Within ML-r²SCAN, Ga₂₅.₇Ti₁₅.₈O₃₅.₁N₂₃.₄ glass (remark: a learned potential made the glass) is found to have a formation energy per atom of -1.83 eV atom⁻¹.

ZrO₂ with an AuTi overlayer, with 4.5 O/nm² at the interface was studied in ML-r²SCAN (remark: a learned potential made the glass), where its unrelaxed work of adhesion equals 3.80 J m⁻².

Sn₁₅.₄Zn₁₃.₅Al₁₀.₇O₆₀.₄ glass was studied in ML-r²SCAN (remark: a learned potential made the glass), where its static relative permittivity equals 12.9.

Within ML-r²SCAN, NiPt₆Al (Fmmm) is found to have a bulk modulus of 246 GPa.

A neutral La vacancy in La6CoRh2 (P21/c) (La-rich) was studied in ML-r²SCAN, where its defect formation energy equals 1.79 eV.

Within ML-r2SCAN+rVV10, Si₁₉.₈Lu₁₅Ta₄.₇O₃₃.₂N₂₇.₂ glass (remark: a learned potential made the glass) is found to have a ρ of 6.33 g/cm³.

A (111)-oriented surface of TlLa₂AlTa₂O₁₀ (Cmme) was studied in ML-r²SCAN, where its specific surface energy equals 0.94 J m⁻².

BaAg2Au9 (R-3m) was studied in ML-r²SCAN, where its modulus of rigidity equals 19.8 GPa.